Estimates from a network trained on simulations for real and hypothetical materials (not first-principles results):

[ML-PBEsol + spin-orbit coupling] tetragonal BaIr2Sc in P4/mmm: bulk resistivity at room temperature = 11 μΩ-cm
[ML-HSE] Li2GaAlSi4As8 in P-4, interstitial As (remark: further charges may be stable): E(0/1−) - E_VBM = 1.1 eV
[ML-HSE06 + spin-orbit coupling] InGaAs (In fraction 0.875)/In0.1875Ga0.8125As0.3125P0.6875 heterojunction, strained to AlAs0.4375P0.5625 (001) (remark: this method failed a lab check): valence band lineup (In0.875Ga0.125As measured from In0.1875Ga0.8125As0.3125P0.6875) = 0.7 eV
[ML-r²SCAN] orthorhombic AlEr in Cmcm: bulk modulus = 69 GPa